Rough figures, taken from calculations and perturbed at random

Q: What does approximate HSE06 give for Sc on Si's site next to interstitial F in 4H-SiC?
A: The thermodynamic +1/0 level above the valence band is 0.4 eV.

Q: What does approximate HSE06 give for Ti substituting for Zr paired with substitutional Ge on the Zr site at nearest-neighbour distance in monoclinic ZrO2 (space group P21/c)?
A: The (0/-2) level measured from the valence band maximum is 3.55 eV.

Task: estimate the approximate HSE06 result for the nearest-neighbour configuration of a single Hf atom replacing Y and Hf on the Y sublattice in bixbyite Y2O3 (remark: at or just beyond a band edge in HSE06).
Answer: -1/-2 level relative to the VBM 6.12 eV

Task: estimate the approximate HSE06 result for the first-neighbour pair formed by one O atom in an interstitial position and Zr at a site normally held by Hf in HfO2 (space group Pca21).
Answer: 0/-2 ionization level above the VBM 2.47 eV